# Approximate values from a learned model for possibly hypothetical materials (not first-principles results)

When the (011̄4) surface of calcium silver selenide Ca₆AgSe₅ in #164 is calculated with ML-r2SCAN+rVV10, the surface formation energy is 0.56 J m-2.